At the ML-r2SCAN+rVV10 level, Si(100) with a PbSe(110) overlayer, fit 3 shows a potential step due to the interface dipole of -0.6 eV. At the ML-r2SCAN+rVV10 level, BeS(111)B with a MgAg(110) overlayer shows a potential step due to the interface dipole of -0.3 eV. According to ML-r2SCAN+rVV10, InGaN2(010) [wurtzite (10-10)] with a CaO(100) overlayer, fit 2 has a potential step due to the interface dipole of -2.1 eV. According to ML-r2SCAN+rVV10, F-43m HoNiSb(110) on Fm-3m K2S(111) has a potential step due to the interface dipole of 3.1 eV. At the ML-r2SCAN+rVV10 level, UO3(100) with a Ba2PCl(10-14) overlayer shows a potential step due to the interface dipole of -2.3 eV. At the ML-r2SCAN+rVV10 level, RbI(100) with a BaMg2Sb2(0001) overlayer shows a potential step due to the interface dipole of 1.0 eV. According to ML-r2SCAN+rVV10, P3121 GaPO4(0001) on Fm-3m Cs2ZrCl6(100) has a potential step due to the interface dipole of 2.4 eV. According to ML-r2SCAN+rVV10, Bi2MoO6(100) with an YAg(110) overlayer has a potential step due to the interface dipole of -1.5 eV. According to ML-r2SCAN+rVV10, AlN(0001)A with an Y2GeO5(10-1) overlayer has a potential step due to the interface dipole of 0.1 eV. According to ML-r2SCAN+rVV10, Ga3PO7(11-20) with an YNbO4(22-1) overlayer has a potential step due to the interface dipole of -0.5 eV. At the ML-r2SCAN+rVV10 level, Si(100) with a BaPbO3(001) overlayer, fit 2 shows a potential step due to the interface dipole of 0.5 eV. At the ML-r2SCAN+rVV10 level, Bi2TeO5(100) with a Na3Sb(0001) overlayer shows a potential step due to the interface dipole of -0.6 eV.